Estimated by a model fitted to DFT

The C_Hf-Re_Hf pair in monoclinic HfO2 (P21/c) was studied in surrogate HSE06, where its fixed-charge binding energy for C_Hf(0) + Re_Hf(+3) → C_Hf–Re_Hf(+3) equals 1.17 eV.